Approximate values from a learned model for materials that may not exist (not calculations):

ML-HSE06 + spin-orbit coupling run on Al0.875Ga0.125N–In0.1875Ga0.8125N heterointerface (substrate: ZnO(0001)) (remark: this method failed a lab check) finished: band offset VBM(Al0.875Ga0.125N) − VBM(In0.1875Ga0.8125N) = -0.5 eV
ML-HSE06 + spin-orbit coupling run on In0.25Ga0.75As–In0.125Al0.875As heterointerface (substrate: GaAs(110)) (remark: this method failed a lab check) finished: band offset VBM(In0.25Ga0.75As) − VBM(In0.125Al0.875As) = 0.5 eV
ML-HSE06 + spin-orbit coupling run on InP/In0.4375Al0.5625Sb on GaSb(001) (remark: this method failed a lab check) finished: band offset VBM(InP) − VBM(In0.4375Al0.5625Sb) = -0.8 eV
ML-HSE06 + spin-orbit coupling run on Al0.75Ga0.25Sb–Al0.6875Ga0.3125Sb heterointerface (substrate: ZnTe(001)) (remark: this method failed a lab check) finished: band offset VBM(Al0.75Ga0.25Sb) − VBM(Al0.6875Ga0.3125Sb) = 0.0 eV
ML-HSE06 + spin-orbit coupling run on Hg0.1875Zn0.8125S0.375Te0.625–GaAs0.9375P0.0625 heterointerface (substrate: In0.25Ga0.75As(110)) (remark: this method failed a lab check) finished: band offset VBM(Hg0.1875Zn0.8125S0.375Te0.625) − VBM(GaAs0.9375P0.0625) = -0.2 eV
ML-HSE06 + spin-orbit coupling run on GaAs/Al0.8125Ga0.1875As on GaAs0.1875P0.8125(001) (remark: this method failed a lab check) finished: band offset VBM(GaAs) − VBM(Al0.8125Ga0.1875As) = 0.5 eV
ML-HSE06 + spin-orbit coupling run on In0.3125Ga0.6875As0.375P0.625–Al0.125Ga0.875As0.375Sb0.625 heterointerface (substrate: InP(001)) (remark: this method failed a lab check) finished: band offset VBM(In0.3125Ga0.6875As0.375P0.625) − VBM(Al0.125Ga0.875As0.375Sb0.625) = -0.5 eV
ML-HSE06 + spin-orbit coupling run on GaAs0.1875P0.3125Sb0.5–In0.8125Al0.1875P heterointerface (substrate: AlAs0.55Sb0.45(001)) (remark: this method failed a lab check) finished: band offset VBM(GaAs0.1875P0.3125Sb0.5) − VBM(In0.8125Al0.1875P) = 0.8 eV